Every entry in this file is a machine-learned estimate of what the listed functional would return, not a calculated or measured result. Some random noise has been added.

This section concerns interstitial H next to interstitial Ni in 3C-SiC (F-43m), whose binding energy (positive if they attract) (between neutral defects) in ML-predicted HSE is 1.82 eV.
The ML-predicted HSE binding energy (drop in energy from two distant neutral defects to one neutral pair) for the nearest-neighbour pair of B occupying one Mo site and an adsorbed Al atom in MoS₂ monolayer is about 3.96 eV.
Property: E_b (energy cost of separating the pair) for neutral defects; system: P on F's site next to interstitial Co in CaF2 (Fm-3m); ML-predicted HSE value: 5.38 eV.
The Eb for neutral defects (isolated defects minus complex) that ML-predicted HSE assigns to the Sc_Si-Re_Hf complex in HfSiO4 (I4_1/amd, no. 141) is 2.16 eV.
For the binding energy (positive if they attract) (between neutral defects) for interstitial C next to interstitial Nb in HfSiO4 (I41/amd), the ML-predicted HSE value is 4.3 eV.
